According to ML-r2SCAN+rVV10, B1 LaBi (100) covered by monoclinic Nb2Se3 (10-1) (remark: this method failed a lab check) has an interfacial work of separation of 0.63 J/m². According to ML-r2SCAN+rVV10, rhombohedral Ga2O3 (01-12) covered by cubic TiNiSn (100) (remark: this method failed a lab check) has an interfacial work of separation of 1.88 J/m². According to ML-r2SCAN+rVV10, hexagonal LiO (10-10) covered by cubic SnF3 (100), coincidence cell 3 (remark: this method failed a lab check) has an interfacial work of separation of 0.50 J/m². At the ML-r2SCAN+rVV10 level, Pm-3m YMg(100) on R-3m CuGaO2(01-12) (remark: this method failed a lab check) shows an interfacial work of separation of 2.44 J/m². At the ML-r2SCAN+rVV10 level, trigonal BaMg2Bi2 (0001) covered by pyrochlore La2Sn2O7 (100) (remark: this method failed a lab check) shows an interfacial work of separation of 1.98 J/m². At the ML-r2SCAN+rVV10 level, γ-Ca2GeO4 (010) covered by cubic CsAu (110) (remark: this method failed a lab check) shows an interfacial work of separation of 0.74 J/m². At the ML-r2SCAN+rVV10 level, orthorhombic InI (010) covered by hexagonal MnSb (10-10) (remark: this method failed a lab check) shows an interfacial work of separation of 0.39 J/m². According to ML-r2SCAN+rVV10, tetragonal Ti5Si4 (001) covered by face-centered cubic Th (100) (remark: this method failed a lab check) has an interfacial work of separation of 3.07 J/m².